Rough figures, taken from calculations and perturbed at random.

Our approximate r2SCAN estimate of the metastable transition level above valence band (-1/-2) for the Mg-N pair (Mg_Hf–N_O) in ordered Hf0.5Zr0.5O2 (No. 7, an ordered alloy) is 1.4 eV.
Approximate r2SCAN puts the free energy of segregation to grain boundaries for bromine in aluminum at 550 K at -1.5 eV.
For the binding energy (positive if they attract) (between neutral defects) of the As-Ga pair (As_N–Ga_i) in α-GaN, approximate HSE06 yields about 0.7 eV.
Note that the approximate r2SCAN+rVV10 with HSE06 band edges hole barrier from the lower sheet into the upper for a MoxW1−xSe2 (x = 0.5)/BiITe van der Waals heterostructure (remark: this method failed a lab check: barrier for holes) is about -0.22 eV.
The short answer is that the approximate r2SCAN with HSE06 band edges electron barrier for the TiB2/β-Ga2O3(100) contact (remark: this method failed its lab check) is 0.01 eV.
For cubic LaPt2(100) deposited on orthorhombic GeS(001) (remark: this method failed a lab check: a barrier's change between two metals on one substrate), approximate r2SCAN+rVV10 with HSE06 band edges gives the hole barrier as about 0.55 eV.
Applied to the Ga-H pair (Ga_Si–H_i) in quartz (SiO2) (No. 154), approximate HSE06 gives the transition level below conduction band (0/-2) as about 1.63 eV.
Next is substitutional B on Si site 4 (3 Ti and 3 Si neighbors) in layer 2 of the a-Ti0.50Si0.50/Si interface (sample 14), where approximate r2SCAN (Ansatz, unrelaxed, k points: 4) puts the shift of the electron barrier at 0.0 eV.
Turning to a substitutional antimony impurity at the Si0.5Ge0.5/amorphous Ti0.50(Si,Ge)0.50 junction (sample 13, atomic plane 2, germanium site 3, adjacent to 1 titanium, 3 germanium and 1 silicon atoms), the approximate r2SCAN (VASP, relaxed, spin orbit: False) segregation energy from the bulk amounts to about -1.00 eV.
In approximate HSE06, the segregation energy (from the interior of Si) associated with a substitutional Bi impurity (Ge or Si site) at the Si0.5Ge0.5-on-Si(110) interface (1.19×10¹⁴ per cm²) (remark: the alloy is an ordered stand-in) is about 0.02 eV.
Property: segregation energy per defect; system: a Σ17(223) grain boundary in Ir with C in hole 3 and N for its roomy atom and P for its tight atom; approximate r2SCAN value: about -1.20 eV.
Property: migration barrier (along [0 0 1]); system: interstitial Fe (Fe_i) diffusion in β-Si3N4 (charge state 0, unpaired electrons: 2); approximate r2SCAN value: 0.6 eV.
In the case of interstitial B (B_i) diffusion in zincblende ZnSe (charge state +3), the migration barrier (in all three dimensions) from approximate r2SCAN is about 1.04 eV.
Question: For Cl as an interstitial at the interface of In0.5Al0.5As on In0.5Ga0.5As(001) (1.44×10¹⁴ per cm²), what is the energy relative to the main interface site (as an interstitial, in the interface) in approximate HSE06? Answer: 0.02 eV.
If approximate HSE06 is used for the Mg-Zr pair (Mg_Hf–Zr_Hf) in ferroelectric orthorhombic HfO2 (remark: the host may rearrange around Mg_Hf(0)), the resulting binding energy (positive if they attract) (between neutral defects) is about 0.2 eV.
The table lists the approximate r2SCAN upper bound on the migration barrier (in all three dimensions) for interstitial Co (Co_i) diffusion in polar orthorhombic HfO2 (charge state +3) (remark: At the highest saddle the closed shell isn't the lowest electronic state; If the spin changes on the way, to 4 unpaired electrons, the barrier in r2SCAN could be as low as 2.86 eV; If the spin changes on the way, to 4 unpaired electrons, the barrier in HSE06 could be as low as 2.84 eV; If the spin changes on the way, to 2 unpaired electrons, the barrier in r2SCAN in the smaller cell could be as low as 3.11 eV) as about 4.64 eV.
[approximate r2SCAN] The unrelaxed work of separation for largely disordered Zr3Ir on amorphous Al2O3 with 4.5 O/nm² between them (remark: a learned potential made the glass) is about 3.14 J/m².
